A fitted model's guesses for materials that may not exist (not calculations).

When amorphous ScSiON (29.5 at.% Sc, 10.9 at.% Si, 46.5 at.% O and 13.1 at.% N) is calculated with ML-r²SCAN (remark: a learned potential made the glass), the estimated gap with tail states is 3.21 eV.
We ran ML-r²SCAN on amorphous Y43Si31Al19Ti7 oxide (remark: a learned potential made the glass) and found that its estimated gap with tail states is 3.65 eV.
When amorphous Al70Ge23Ta7 oxide is calculated with ML-HSE06 (remark: a learned potential made the glass), the estimated gap with tail states is 5.03 eV.
We ran ML-r²SCAN on amorphous Se78Y22 oxide (remark: a learned potential made the glass) and found that its estimated gap with tail states is 3.28 eV.
We ran ML-HSE06 on amorphous Se92Mg8 oxide (remark: a learned potential made the glass) and found that its estimated gap with tail states is 4.22 eV.
We ran ML-r²SCAN on amorphous (Al₀.₅₉In₀.₄₁)₂O₃ (remark: a learned potential made the glass) and found that its estimated gap with tail states is 3.10 eV.
We ran ML-r²SCAN on amorphous silicon magnesium yttrium oxide (Si₀.₅₅Mg₀.₂₇Y₀.₁₈O₁.₆₄) (remark: a learned potential made the glass) and found that its estimated gap with tail states is 4.54 eV.
When amorphous Si62Sc38 oxide is calculated with ML-r²SCAN (remark: a learned potential made the glass), the estimated gap with tail states is 4.30 eV.
We ran ML-HSE06 on amorphous lanthanum silicon oxide (La₀.₇Si₀.₃O₁.₆₅) (remark: a learned potential made the glass) and found that its estimated gap with tail states is 5.32 eV.
When amorphous MgSiON (30.7 at.% Mg, 15.8 at.% Si, 35.8 at.% O and 17.7 at.% N) is calculated with ML-r²SCAN (remark: a learned potential made the glass), the estimated gap with tail states is 2.91 eV.
We ran ML-r²SCAN on amorphous SiMgTiON (24.4 at.% Si, 10.8 at.% Mg, 4.8 at.% Ti, 41.4 at.% O and 18.6 at.% N) (remark: a learned potential made the glass) and found that its estimated gap with tail states is 2.20 eV.
When amorphous As39Ge20Se34Te7 is calculated with ML-r²SCAN+D3 (remark: a learned potential made the glass), the estimated gap without tail states is 1.38 eV.